Surrogate-model predictions

Calculations on N on O's site next to interstitial vanadium (V, which isn't a vacancy) in HfO2 (Pca21) with ML-estimated DFT-HSE06 (remark: shallow levels aren't counted) yield a (2-/-) double acceptor level above the valence band of 5.08 eV.